At the ML-HSE06 + spin-orbit coupling level, GaSb/MgSe0.4375Te0.5625 on GaSb(001) (remark: this method failed a lab check) shows a VBO (GaSb relative to MgSe$_{0.4375}$Te$_{0.5625}$) of 1.66 eV. According to ML-HSE06 + spin-orbit coupling, the junction between Mg$_{0.5625}$Cd$_{0.4375}$Se and In$_{0.125}$Al$_{0.875}$As$_{0.125}$Sb$_{0.875}$, (001) orientation, at the in-plane lattice constant of InAs (remark: this method failed a lab check) has a VBO (Cd$_{0.4375}$Mg$_{0.5625}$Se relative to In$_{0.125}$Al$_{0.875}$As$_{0.125}$Sb$_{0.875}$) of -1.66 eV. According to ML-HSE06 + spin-orbit coupling, the junction between Al$_{0.0625}$Ga$_{0.9375}$As$_{0.625}$P$_{0.375}$ and Al$_{0.6875}$In$_{0.3125}$As, (001) orientation, at the in-plane lattice constant of AlP (remark: this method failed a lab check) has a VBO (Al$_{0.0625}$Ga$_{0.9375}$As$_{0.625}$P$_{0.375}$ relative to In$_{0.3125}$Al$_{0.6875}$As) of -0.02 eV. At the ML-HSE06 + spin-orbit coupling level, the junction between GaSb and Al$_{0.375}$In$_{0.625}$Sb, (001) orientation, at the in-plane lattice constant of In$_{0.6875}$Ga$_{0.3125}$Sb (remark: this method failed a lab check) shows a VBO (GaSb relative to In$_{0.625}$Al$_{0.375}$Sb) of 0.34 eV.